Within ML-DFT (r2SCAN), Ag2B2OS3(30-1) surface (C2, No. 5) is found to have an E_surf of 0.3 J m-2.
LaAg2MgGe(001) surface (P4/nmm, No. 129) was studied in ML-DFT (r2SCAN), where its E_surf equals 1.1 J m-2.
Within ML-DFT (r2SCAN), ordered Sr0.5Ca0.5Os4S12(10-11) surface (R-3m, No. 166) is found to have an E_surf of 0.6 J m-2.
Within ML-r²SCAN+rVV10, the (100) surface of Ag3Sn2Te4 (C2/c) is found to have an E_surf of 0.4 J m-2.